## NbB on H-terminated diamond(110)
ML-r²SCAN with HSE06 band edges results
remark: this method failed a lab check
n-type Schottky barrier: 4.7 eV

## Cu$_{2}$Sb contact on Ga$_{2}$AsSb(110)
ML-r²SCAN with HSE06 band edges results
remark: this method failed a lab check
n-type Schottky barrier: 0.2 eV

## Ni$_{3}$Ge contact on β-Ga$_{2}$O$_{3}$(001)
ML-r²SCAN with HSE06 band edges results
remark: this method failed a lab check
n-type Schottky barrier: 0.9 eV

## HfNi$_{2}$Ga contact on β-Ga$_{2}$O$_{3}$(001)
ML-r²SCAN with HSE06 band edges results
remark: this method failed a lab check
n-type Schottky barrier: 0.0 eV

## CaPb$_{3}$ contact on InAlP$_{2}$(001)
ML-r²SCAN with HSE06 band edges results
remark: this method failed a lab check
n-type Schottky barrier: 1.0 eV

## LaZn5 on GaN(000-1)
ML-r²SCAN with HSE06 band edges results
remark: this method failed a lab check
n-type Schottky barrier: 1.1 eV

## LaRh$_{2}$ contact on Si(110), with interfacial La
ML-r²SCAN with HSE06 band edges results
remark: this method failed a lab check
n-type Schottky barrier: 0.5 eV

## TaRh$_{3}$ contact on c-BN(001)
ML-r²SCAN with HSE06 band edges results
remark: this method failed a lab check
n-type Schottky barrier: 3.3 eV

## LaRh3 on 6H-SiC(0001)
ML-r²SCAN with HSE06 band edges results
remark: this method failed a lab check
n-type Schottky barrier: 1.2 eV

## ScGa$_{2}$ contact on Ga$_{2}$AsP(001)
ML-r²SCAN with HSE06 band edges results
remark: this method failed a lab check
n-type Schottky barrier: 0.8 eV

## GdB$_{2}$ contact on InAlAs$_{2}$(110)
ML-r²SCAN with HSE06 band edges results
remark: this method failed a lab check; 4f levels left out
n-type Schottky barrier: 0.4 eV

## HfZn$_{2}$ contact on Ga$_{2}$AsSb(001)
ML-r²SCAN with HSE06 band edges results
remark: this method failed a lab check
n-type Schottky barrier: 0.0 eV

## TiNi$_{2}$Ga contact on AlN(10$\bar{1}$0)
ML-r²SCAN with HSE06 band edges results
remark: this method failed a lab check
n-type Schottky barrier: 2.6 eV

## RuSb on Ge(110)
ML-r²SCAN with HSE06 band edges results
remark: this method failed a lab check
n-type Schottky barrier: 0.6 eV

## Pt$_{5}$Ga$_{3}$ contact on GaN(000$\bar{1}$)
ML-r²SCAN with HSE06 band edges results
remark: this method failed a lab check
n-type Schottky barrier: 1.3 eV

## ScB$_{12}$ contact on InGaP$_{2}$(001)
ML-r²SCAN with HSE06 band edges results
remark: this method failed a lab check
n-type Schottky barrier: 0.5 eV

## TaV$_{2}$ contact on c-BN(110)
ML-r²SCAN with HSE06 band edges results
remark: this method failed a lab check
n-type Schottky barrier: 3.2 eV

## ZrIr$_{2}$ contact on 3C-SiC(110)
ML-r²SCAN with HSE06 band edges results
remark: this method failed a lab check
n-type Schottky barrier: 0.7 eV

## TiGe$_{2}$ contact on c-BN(110)
ML-r²SCAN with HSE06 band edges results
remark: this method failed a lab check
n-type Schottky barrier: 2.9 eV

## LaPt$_{5}$ contact on β-Ga$_{2}$O$_{3}$($\bar{2}$01)
ML-r²SCAN with HSE06 band edges results
remark: this method failed a lab check
n-type Schottky barrier: 0.5 eV

## V3Pt on ZnO(10-10)
ML-r²SCAN with HSE06 band edges results
remark: this method failed a lab check
n-type Schottky barrier: -0.1 eV

## TaRu contact on BP(110)
ML-r²SCAN with HSE06 band edges results
remark: this method failed a lab check
n-type Schottky barrier: 1.3 eV

## TaS$_{2}$ contact on Si(100), with interfacial Be
ML-r²SCAN with HSE06 band edges results
remark: this method failed a lab check
n-type Schottky barrier: 0.3 eV

## RuGa contact on 3C-SiC(110)
ML-r²SCAN with HSE06 band edges results
remark: this method failed a lab check
n-type Schottky barrier: 0.7 eV